These calculated values have been blurred a little, so none is exact.

Modelling migration of the Cu_Zn–V_Zn pair in ZnTe (zinc telluride) (F-43m, #216, zinc-blende, charge state -2, unpaired electrons: 1) (remark: At the lowest form or the saddle a carrier is only weakly bound, and spreads over much of the supercell) with approximate r²SCAN, one finds that the migration barrier in all three dimensions is 1.17 eV.
For the binding energy (neutral defects, energy released on pairing) for a pair made of a N-on-O substitution and a Cu interstitial defect in alpha-quartz silicon dioxide, the approximate HSE value is 5.1 eV.
Estimated metastable (+3/+2) defect level above the top of the valence band for a pair made of a Hf-on-Al substitution and an O vacancy in θ-aluminum oxide (C2/m, #12) (remark: Hf_Al–v_O(+3) has rearranged away from the named sites) (approximate r²SCAN): 2.4 eV.
In the approximate HSE description of Mg in place of Al or Ga at the interface of Al0.25Ga0.75N on GaN(0001) (2.85×10¹⁴ per cm²), the interface segregation energy with respect to a bulk-like site in GaN is 0.00 eV.
Approximate r2SCAN+rVV10 with HSE06 band edges predicts the VBO (HfNCl − PbI2) for a bilayer with PbI2 on top of HfNCl (remark: this method failed a lab check: barrier for holes) to be -0.7 eV.
The interface segregation energy with respect to a bulk-like site in In0.5Ga0.5P for a substitutional Sn impurity (Ga or In site) at the In0.5Ga0.5P/GaAs(001) interface (1.56 × 10¹⁴ atoms per square centimeter), according to approximate HSE, is about -0.09 eV.
As for a pair made of a Ga-on-Al substitution and an O interstitial in corundum (aluminum oxide), the metastable (0/-1) defect level above the top of the valence band with approximate HSE comes out at 4.83 eV.
Method: approximate r²SCAN; property: upper-bound migration barrier for 3D percolation; structure: Ar_i migration in InGaAs2 (P-4m2, #115, ordered zinc-blende, charge state 0) (remark: In r2SCAN, at the highest saddle, a mostly filled level lies 0.19 eV above the host's conduction edge, so with that method's gap the defect may not hold this charge there); value: about 1.00 eV.
[approximate PBE0] The binding energy ((Ta_Zr–V_Zr)⁺¹ formed from Ta_Zr⁺¹ + V_Zr⁰, energy released on pairing) for a pair made of a Ta-on-Zr substitution and a Zr vacancy in m-zirconium dioxide (remark: the host may rearrange around Ta_Zr–v_Zr(+1); the host may rearrange around v_Zr(0); v_Zr can rearrange into a lower defect) is 0.44 eV.
According to approximate r2SCAN+rVV10 with HSE06 band edges, the VBO (TaBO4 − BaTiO3) for an I41/amd TaBO4 (100)/P4mm BaTiO3 (110) junction equals about 0.8 eV.
The per-defect segregation energy for a 2-fold supercell of the Σ5(210) copper grain boundary with one atom removed from the most crowded site, according to approximate r²SCAN, is about -1.14 eV.
The value we adopt for the approximate r²SCAN (+1/0) defect level above the top of the valence band of a pair made of a La-on-Al substitution and an O interstitial in α-aluminum oxide is about 1.03 eV.
Approximate HSE | lead substituted for germanium or silicon at the interface of Ge grown on Si(110) (1.59 × 10¹⁴ atoms per square centimeter) | energy of segregation from the germanium interior to the interface | -0.04 eV
